Estimates from a network trained on simulations for materials that may not exist (not first-principles results)

Task: estimate the ML-r2SCAN+rVV10 with HSE06 band edges result for a Fm-3m InTe (111)/C2/m As2Te3 (201) stack (remark: this method failed a lab check).
Answer: n-SBH 0.1 eV

Task: estimate the ML-r²SCAN result for B0.92Zr0.08 glass (remark: a learned potential made the glass; the modulus is about 15% above a fully relaxed glass's).
Answer: Young's modulus (Y) 245 GPa